Properties predicted by machine learning for possibly hypothetical materials (not first-principles results):

With ML-r2SCAN+rVV10 with HSE06 band edges, we obtain for Cu3Au(111) bonded to BaSO4(100) an n-SBH of 3.48 eV. Calculations on Mo(110) bonded to diamond-structured C(110) with ML-r2SCAN+rVV10 with HSE06 band edges yield an n-SBH of 4.14 eV. With ML-r2SCAN+rVV10 with HSE06 band edges, we obtain for Sn(100) bonded to BaO-terminated BaZrO3(001) an n-SBH of 1.33 eV. Calculations on Pb(111) on MgWO4(010) (wolframite structure) with ML-r2SCAN+rVV10 with HSE06 band edges yield an n-SBH of 0.79 eV.